None of the values below was calculated or measured; each is a machine-learned estimate of what the named method would yield. Some random noise has been added.

The estimated r²SCAN result for the segregation energy (negative when the best interface site is more stable than a site inside the semiconductor) of an interface between CaGe (CrB type) and Si(100) containing an interstitial hafnium atom (remark: an idealized interface) is -0.93 eV.
Turning to interstitial cobalt at the interface that Si(110) forms with NiGe (remark: an idealized interface), the estimated r²SCAN dopant segregation energy amounts to -1.7 eV.
For the Nb_i defect at the interface between Sc3Si5 (AlB2 type with ordered vacancies) and Si(100) (remark: an idealized interface), estimated r²SCAN gives the interfacial segregation energy (energy at the preferred interface site, taking the semiconductor interior as zero) as -1.97 eV.
Going by estimated r²SCAN, the interfacial segregation energy (energy at the preferred interface site, taking the semiconductor interior as zero) for gallium on a host lattice site at the plane of contact between amorphous Ti0.8B0.2O1.63N0.18 and SiGe(100) (remark: an idealized interface; a learned potential made the glass) should be about 0.2 eV.
When an interstitial sulfur atom at the boundary between Si(111) and a film of W (remark: an idealized interface) is treated with estimated r²SCAN, the segregation energy (negative when the best interface site is more stable than a site inside the semiconductor) is -2.4 eV.
The estimated r²SCAN segregation energy (final minus initial energy as the dopant leaves the semiconductor interior for the best interface site) for aluminum occupying one Si site located at the SiGe(100)/Ru2Si boundary (remark: an idealized interface) is -0.98 eV.
For the segregation energy (dopant energy at the best interface site minus that inside the semiconductor) of interstitial zinc in the interfacial region of RhSb/Si(100) (remark: an idealized interface), estimated r²SCAN yields -2.1 eV.
Using estimated r²SCAN, we find that the bulk-to-interface segregation energy for a substitutional carbon atom in the interfacial region of LaZn5 (relaxed from COD 2233312)/Ge(100) (remark: an idealized interface) is about -0.50 eV.
We consider an extra zinc atom between lattice sites at the interface between Au and Si(100) (remark: an idealized interface), for which the estimated r²SCAN segregation energy (final minus initial energy as the dopant leaves the semiconductor interior for the best interface site) is about -2.2 eV.
With estimated r²SCAN, the interfacial segregation energy (energy at the preferred interface site, taking the semiconductor interior as zero) for one phosphorus atom in place of a host Si atom where YGa2 meets Si(111) (remark: an idealized interface) is -1.07 eV.
The estimated r²SCAN result for the bulk-to-interface transfer energy (dopant energy at the best interface site minus that in the semiconductor) of an interface between Ni3Si and Ge(111) containing an extra gold atom between lattice sites (remark: an idealized interface) is -2.9 eV.
